Output of a DFT surrogate for real and hypothetical materials:

Formula  Theory  Remark  Work of separation with slabs frozen at the interface geometry [J/m²]
largely disordered BeAl on amorphous ZrO2  ML-r2SCAN  a learned potential made the glass  2.65